Machine-learning estimates, not calculations

formula, method, remark, result
Nb2B3(010) (Cmcm)/MoC(10-10) (P-6m2) stack, ML-predicted r2SCAN+rVV10, -, work of separation (WoS) 5.1 J/m^2
V8N(110) (P4_2/mnm)/CuI(110) (F-43m) stack, ML-predicted r2SCAN+rVV10, this method failed a lab check: work of separation, work of separation (WoS) 2.1 J/m^2
R-3m RbLaO2(10-14) on Pnma LaLuO3(100), ML-predicted r2SCAN+rVV10, -, work of separation (WoS) 0.9 J/m^2
PtTe(0001) (R-3m)/Fe3Al2Si3(001) (P-1) stack, ML-predicted r2SCAN+rVV10, this method failed a lab check: work of separation, work of separation (WoS) 1.3 J/m^2
Pm-3n Mo3Si(100) on Pm-3m MgAg(100), ML-predicted r2SCAN+rVV10, -, work of separation (WoS) 2.7 J/m^2
VNi3(101) (I4/mmm)/Mg(10-10) (P6_3/mmc) stack, ML-predicted r2SCAN+rVV10, -, work of separation (WoS) 3.3 J/m^2
Ir(111) on CdF2(111) (fluorite structure), ML-predicted r2SCAN+rVV10, this method failed a lab check: a work of adhesion's change between two substrates, interfacial cleavage energy 0.8 J/m^2
NiGe(011) (Pnma)/TiSi(001) (Pnma) stack, ML-predicted r2SCAN+rVV10, -, work of separation (WoS) 2.2 J/m^2
SrSb2O6(11-20) (P-31m)/CdF2(110) (Fm-3m) stack, ML-predicted r2SCAN+rVV10, -, work of separation (WoS) 1.4 J/m^2
TiN(001)/LaInO3(010) interface, ML-predicted r2SCAN+rVV10, this method failed a lab check: a work of adhesion's change between two substrates, interfacial cleavage energy 2.5 J/m^2
ZrTe(10-11) (P-6m2)/TiSb2(110) (I4/mcm) stack, ML-predicted r2SCAN+rVV10, -, work of separation (WoS) 1.9 J/m^2
MgCu2(110) (Fd-3m)/LaCd(110) (Pm-3m) stack, ML-predicted r2SCAN+rVV10, -, work of separation (WoS) 2.4 J/m^2
PrMg(110) (Pm-3m)/PbS(100) (Fm-3m) stack, ML-predicted r2SCAN+rVV10, this method failed a lab check: work of separation, work of separation (WoS) 1.5 J/m^2
Pnma BaSi2O5(100) on R-3m KErTe2(0001), ML-predicted r2SCAN+rVV10, -, work of separation (WoS) 1 J/m^2
Mo(110)/Nb2C(01−11) interface, ML-predicted r2SCAN+rVV10, "this method has passed no lab check, and failed one on pairs that react", interfacial cleavage energy 4.5 J/m^2
Pm-3n Nb3Au(100) on Pm-3m TlCl(100), ML-predicted r2SCAN+rVV10, this method failed a lab check: work of separation, work of separation (WoS) 1.1 J/m^2
CoPt(100) (P4/mmm)/TaSe3(10-1) (P2_1/m) stack, ML-predicted r2SCAN+rVV10, -, work of separation (WoS) 1.3 J/m^2
Pt(110) (Fm-3m)/ZrSi2(021) (Cmcm) stack, ML-predicted r2SCAN+rVV10, -, work of separation (WoS) 4.8 J/m^2
I4/mmm Ba2ZnN2(101) on Fm-3m MgS(100), ML-predicted r2SCAN+rVV10, -, work of separation (WoS) 0.4 J/m^2
I4/mmm TiAl3(112) on Fm-3m Pd(100), ML-predicted r2SCAN+rVV10, -, work of separation (WoS) 4.6 J/m^2
Ir3Si4(100) (Pnma)/BaPdS2(110) (Cmcm) stack, ML-predicted r2SCAN+rVV10, this method failed a lab check: work of separation, work of separation (WoS) 1.2 J/m^2
RbNdS2(0001) (R-3m)/WS2(0001) (P6_3/mmc) stack, ML-predicted r2SCAN+rVV10, -, work of separation (WoS) 0.2 J/m^2
P63/mcm Zr5Ge3(0001) on Fm-3m GeTe(111), ML-predicted r2SCAN+rVV10, this method failed a lab check: work of separation, work of separation (WoS) 2.4 J/m^2
SrGa2Te4(010) (Cccm)/Nd2O2S(0001) (P-3m1) stack, ML-predicted r2SCAN+rVV10, -, work of separation (WoS) 0.5 J/m^2